Machine-learning estimates, not calculations

estimated HSE06 run on β-Si3N4, complex of carbon in place of one silicon atom and magnesium substituting for silicon (remark: shallow levels aren't counted) finished: thermodynamic 0/-1 level above the valence band = 0.94 eV
ML-estimated HSE06 run on rutile SnO2 in P42/mnm, 1NN complex of Ca substituting for Sn with C at a site normally held by O (remark: shallow levels aren't counted) finished: ε(+2/0) − E_V = 2.45 eV
ML-predicted HSE06 run on monoclinic HfO2 in P21/c, one Mn atom in place of a host Hf atom with one La atom in place of a host Hf atom as its nearest neighbour (remark: shallow levels aren't counted) finished: thermodynamic charge transition level (+2/+1) from the valence band = 0.31 eV
surrogate HSE06 run on α-quartz SiO2, Br at a site normally held by O immediately neighbouring the Sr-on-Si substitution (remark: shallow levels aren't counted) finished: thermodynamic 0/-1 level above the valence band = 2.7 eV
ML-HSE06 run on 3C-SiC in F-43m, complex of the Au_Si substitutional defect and Cl at a site normally held by C at nearest-neighbour separation (remark: shallow levels aren't counted) finished: E(+1/0) − E_VBM = 1.4 eV
ML-predicted HSE06 run on rhombohedral LaAlO3, C_O-In_La pair (remark: shallow levels aren't counted) finished: (0/-1) level measured from the valence band maximum = 2.99 eV
ML-HSE06 run on zinc-blende SiGe, Bi on the Si sublattice in the first coordination shell of As on the Ge sublattice, an ordered alloy (remark: shallow levels aren't counted) finished: +2/0 ionization level above the VBM = 0.5 eV
estimated HSE06 run on β-Ga2O3, F on O's site next to Ga on O's site (remark: shallow levels aren't counted) finished: position of the +6/+4 level above the VBM = 1.13 eV
surrogate HSE06 run on crystalline InGaZnO4, with Ga and Zn ordered in rows, In-on-Ga substitution in the first coordination shell of substitutional Sr on the Zn site (remark: shallow levels aren't counted) finished: energy of the +2/+1 transition above the valence band top = 0 eV
ML-HSE06 run on wurtzite GaN in P63mc, Ga_i interstitial beside a Co interstitial (remark: shallow levels aren't counted) finished: thermodynamic +2/+1 level above the valence band = 2.85 eV
ML-estimated HSE06 run on c-Si, nearest-neighbor pair of a Lu_Si substitution and substitutional Ge on the Si sublattice (remark: shallow levels aren't counted) finished: transition level for +1/0 relative to the VBM = 0.3 eV
surrogate HSE06 run on corundum (Al2O3), complex of I on the O sublattice and interstitial Cr at nearest-neighbour separation (remark: shallow levels aren't counted) finished: E(-1/-2) − E_VBM = 7.86 eV